Estimates from a network trained on simulations for materials that may not exist (not simulated directly):

Ca₄N₂S in Cmcm
functional: ML-r²SCAN + spin-orbit coupling
spin-splitting parameter α of the valence band: 0.0000 eV Å

NaLaCe₂N₄ in Cmcm
functional: ML-r²SCAN + spin-orbit coupling
r2SCAN band gap with spin-orbit coupling: 1.13 eV

K3Yb(SO4)3 in Cc, at 300 K
functional: ML-r²SCAN
C_V: 1.89 MJ/(m³ K)

BaSr₃Si₂ in Pmc2₁, at 300 kelvin
functional: ML-r²SCAN
specific-heat-weighted anharmonic phonon linewidth in percent of frequency: 2.73

ScZr2Si2 in P4/nmm
functional: ML-r²SCAN
imaginary part of the dielectric constant due to interband transitions at 3 eV: 13.7

ScPdSbO6 in P312
functional: ML-r²SCAN
largest longitudinal piezoelectric stress constant: 0.26 C m⁻²

AuGa5Te8 in P-42m
functional: ML-r²SCAN+rVV10 and r²SCAN
average energy of the polar longitudinal-optic modes: 19.5 meV

Pb15NiTe32 in C2
functional: ML-HSE
maximum local moment m_max: 1.21 μ_B

In(SnO3)Cl in P-1, (001) surface, from the bulk band edges
functional: ML-r²SCAN
electron affinity (EA): 5.63 eV

Al₂Cu₂At₃F₃ in P1
functional: ML-r²SCAN
estimated slope of the minimum direct gap vs. ln(V/V_0): -1.35 eV

LaAg₂PS₇ in P-1
functional: ML-r²SCAN+rVV10
linear pressure coefficient of E_g: -38 meV/GPa

GdLa₃V₄O₁₆ in C222
functional: ML-r²SCAN
E-modulus: 109 GPa